Estimated by a model fitted to DFT

ML-estimated HSE06 run on 4H-SiC, complex of one Bi atom in place of a host C atom and a single In atom replacing Si at nearest-neighbour separation finished: complex binding energy for total charge +2 = 0.95 eV
ML-predicted HSE06 run on wurtzite GaN, Hf occupying one Ga site as a nearest neighbour of Hf occupying one Ga site finished: binding energy in the neutral charge state = -0.17 eV
ML-predicted HSE06 run on o-HfO2 (Pca21), P occupying one O site paired with one O atom in an interstitial position at nearest-neighbour distance finished: binding energy, neutral complex from neutral partners = 2.79 eV